Predictions of a model fitted to DFT for materials that may not exist (not first-principles results)

## melt-quenched amorphous zirconium silicon niobium oxide (Zr0.61Si0.27Nb0.12O2.06)
ML-r²SCAN+rVV10 results
remark: a learned potential made the glass
tensile modulus: 106 GPa

## melt-quenched amorphous Se-Ge-W (45 at.% Ge and 5 at.% W, balance Se)
ML-DFT-r2SCAN results
remark: a learned potential made the glass
ε(0): 19

## amorphous Sb58Ga33Sc9 oxide
ML-DFT-r2SCAN results
remark: a learned potential made the glass
estimated bandgap with tail states: 2.7 eV

## melt-quenched amorphous aluminum hafnium silicon oxide (Al0.63Hf0.24Si0.13O1.685)
ML-DFT-r2SCAN results
remark: a learned potential made the glass
ε(0): 10

## melt-quenched amorphous Al-Ta-Y-O (cation ratio Al:Ta:Y = 84:9:7)
ML-DFT-r2SCAN results
remark: a learned potential made the glass
formation energy per atom: -3.1 eV/atom

## film of NaCl-type HoAs(100) on monoclinic NbSe3(10-1)
ML-r²SCAN+rVV10 results
remark: this method failed a lab check
ideal work of separation (W_sep): 0.5 J m⁻²

## PbHfO3/KTaxNb1−xO3 (x = 0.25), pseudomorphic on Ba0.5Sr0.5Hf0.75Ti0.25O3(001)
an ML model of a dielectric-dependent hybrid with spin–orbit coupling results
remark: this method failed a lab check
barrier height for holes going from PbHfO3 to KTa0.25Nb0.75O3: 0.6 eV

## orthorhombic MgCoZrS4 (Imma)
ML-DFT-r2SCAN results
E_f: -1.3 eV/atom

## orthorhombic Mn2FeSiO6 (Pna21)
ML-r²SCAN+U results
E_f: -2.3 eV/atom

## ML WSe2–amorphous HfO2 interface
ML-r²SCAN with hybrid band edges results
remark: a learned potential made the glass; this method failed a lab check
conduction band offset (HfO2 relative to WSe2): 1.5 eV

## film of eulytine-type Bi4Ge3O12(100) on α-W(110), lattice match 2
ML-r²SCAN+rVV10 results
remark: this method failed a lab check
ideal work of separation (W_sep): 2.8 J m⁻²

## orthorhombic PdS2(001) covered by monoclinic ScNbO4(110)
ML-r²SCAN+rVV10 with HSE06 band edges results
barrier height for holes going from ScNbO4 to PdS2: -2.7 eV

## AlAs1−xPx (x = 0.75)/AlAs1−xSbx (x = 0.75), pseudomorphic on In0.75Al0.25As(001)
ML-HSE06 with spin–orbit coupling results
remark: this method failed a lab check
barrier height for holes going from AlAs0.25P0.75 to AlAs0.25Sb0.75: -0.6 eV

## Y3AlO6 (R-3), Zr on Y's site, in the growth that favours it most
ML-r²SCAN with HSE06 band edges results
remark: further charges may be stable
formation energy for EF in the middle of the band gap: -0.9 eV

## orthorhombic MnGa14Co35As8 (Pmmn), Ga–Co antisite pair, charge: 0
ML-DFT-r2SCAN results
E_f (close antisite pair): 0.5 eV

## cubic Mn2OF3 (F-43m)
ML-r²SCAN+U+rVV10 results
shear modulus μ: 31 GPa

## tetragonal AgCuCdSiSe4 (I-4), point defect As_{Se}
ML-r²SCAN with HSE06 band edges results
remark: further charges may be stable
acceptor level (0/-) above Ev: 0.8 eV

## Ca2Zn7Si (P-4m2)
ML-DFT-r2SCAN results
E_f: -0.3 eV/atom

## Ba4ZnTe7Au6 (P63/mmc)
ML-r²SCAN+rVV10 results
hole effective mass: 0.5 m0

## cubic Ba2AgBi (Fm-3m)
ML-DFT-HSE06 results
estimated VBM–CBM gap: 0.3 eV

## monoclinic YMg3Rh(001) slab (P21/m)
ML-RPBE results
hydrogen adsorption energy calculated with the RPBE functional: -0.3 eV

## Ba0.5Ca0.5Hf0.25Sn0.75O3/PbHfxGe1−xO3 (x = 0.5), pseudomorphic on SrZrO3(001)
an ML model of a dielectric-dependent hybrid with spin–orbit coupling results
remark: this method failed a lab check
barrier height for holes going from Ba0.5Ca0.5Hf0.25Sn0.75O3 to PbHf0.5Ge0.5O3: -1.3 eV

## Li4SbP4O14 (C2/c), temperature: 300
ML-DFT-r2SCAN results
isotopically pure average lattice thermal conductivity at 300 K (r2SCAN, BTE): 1.7 W m-1 K-1

## film of Tl(0001) on ZrO2-terminated BaZrO3(001)
ML-r²SCAN+rVV10 results
remark: this method failed a lab check
separation work: 0.6 J m⁻²